Estimated by a model fitted to DFT

compound  functional  remark  W_sep [J/m^2]
P63mc AlN(11-20) on I41/amd ScPO4(110)  ML-predicted r2SCAN+rVV10  -  1.11
ditungsten boride (001) [I4/mcm]/zinc indium telluride (100) [I-4]  ML-predicted r2SCAN+rVV10  this method failed a lab check: work of separation  2.14
copper disulfide (110) [Pa-3]/bismuth indate (010) [Pna21]  ML-predicted r2SCAN+rVV10  this method failed a lab check: work of separation  1.13
cesium (110) [Im-3m]/YAg (111) [Pm-3m]  ML-predicted r2SCAN+rVV10  -  0.76
LaGa2 (10-12) [P6/mmm]/germanium (100) [Fd-3m]  ML-predicted r2SCAN+rVV10  this method failed a lab check: work of separation  2.08
aluminum (111)/W5Si3-type pentatungsten trisilicide (101) interface  ML-predicted r2SCAN+rVV10  this method has passed no lab check, and failed one on pairs that react  3.3
PmPo (100) [Fm-3m]/niobium nitride (10-12) [P-6m2]  ML-predicted r2SCAN+rVV10  -  2.29
titanium diselenide (0001) [P-3m1]/silver aluminum telluride (101) [I-42d]  ML-predicted r2SCAN+rVV10  this method failed a lab check: work of separation  0.22
manganese bismuth (10-10) [P63/mmc]/Cu2CdGeTe4 (001) [I-42m]  ML-predicted r2SCAN+rVV10  this method failed a lab check: work of separation  0.73
iridium (111) [Fm-3m]/titanium hydride (101) [I4/mmm]  ML-predicted r2SCAN+rVV10  -  3.75
osmium (10-10) [P63/mmc]/Ti3AlC (100) [Pm-3m]  ML-predicted r2SCAN+rVV10  -  5.23
cobalt monosilicide (100) [P213]/CdZnTe2 (100) [P-4m2] [zincblende (110)]  ML-predicted r2SCAN+rVV10  this method failed a lab check: work of separation  1
germanium selenide (001) [Pnma]/zinc monoarsenide (001) [Pbca]  ML-predicted r2SCAN+rVV10  -  0.44
FeAl6 (100) [Cmcm]/titanium dioxide (110) [P42/mnm]  ML-predicted r2SCAN+rVV10  this method failed a lab check: work of separation  1.52
titanium (0001) [P63/mmc]/silicon ditelluride (10-10) [P-3m1]  ML-predicted r2SCAN+rVV10  -  2.87
HfSiS (001) [P4/nmm]/indium nitride (10-10) [P63mc]  ML-predicted r2SCAN+rVV10  this method failed a lab check: work of separation  0.73
tin (100) [I41/amd]/V3B2 (201) [P4/mbm]  ML-predicted r2SCAN+rVV10  -  2.46
beryllium sulfide (110) [F-43m]/lanthanum yttrium oxide (100) [Pnma]  ML-predicted r2SCAN+rVV10  -  1.64
titanium monosilicide (001) [Pnma]/HgCdTe2 (100) [P-4m2] [zincblende (110)]  ML-predicted r2SCAN+rVV10  this method failed a lab check: work of separation  1.26
I4/mmm Pt2Si(101) on Fm-3m Na2Te(110)  ML-predicted r2SCAN+rVV10  this method failed a lab check: work of separation  1.06
strontium yttrium oxide (100) [Pnma]/strontium zinc oxide (100) [Pnma]  ML-predicted r2SCAN+rVV10  -  2.4
niobium nitride (100) [Fm-3m]/tetracalcium trialuminate (100) [I-43m]  ML-predicted r2SCAN+rVV10  this method failed a lab check: work of separation  1.84
Zr3Te (101) [I-4]/tantalum borate (100) [I41/amd]  ML-predicted r2SCAN+rVV10  this method failed a lab check: work of separation  1.85
Ta3B2 (100) [P4/mbm]/TbMg (110) [Pm-3m]  ML-predicted r2SCAN+rVV10  -  2.92
Ti2AlC (0001) [P63/mmc]/boron nitride (110) [F-43m]  ML-predicted r2SCAN+rVV10  this method failed a lab check: work of separation  3.76
YPd3 (100) [Pm-3m]/indium (001) [I4/mmm]  ML-predicted r2SCAN+rVV10  -  3.05
copper scandium oxide (10-10) [P63/mmc]/strontium selenide (100) [Fm-3m]  ML-predicted r2SCAN+rVV10  -  0.46
lanthanum (111)/anti-CdI2-type diniobium carbide (01−11) interface  ML-predicted r2SCAN+rVV10  this method has passed no lab check, and failed one on pairs that react  2.67
copper(I) bromide (111)A [F-43m]/gallium arsenide (111)B [F-43m]  ML-predicted r2SCAN+rVV10  -  1.33
Ba2Nb5O9 (001) [P4/mmm]/osmium diphosphide (101) [Pnnm]  ML-predicted r2SCAN+rVV10  this method failed a lab check: work of separation  1.67
nickel monoaluminide (110)/Al-terminated γ-LiAlO2-type lithium aluminate (101) interface  ML-predicted r2SCAN+rVV10  this method failed a lab check: a work of adhesion's change between two substrates  1.79
Pd16S7 (110) [I-43m]/zirconium (10-11) [P63/mmc]  ML-predicted r2SCAN+rVV10  -  4.43